ML-DFT (r2SCAN) predicts that CuSi23O48 (space group P1) has a hole mass of 14.8 m_0.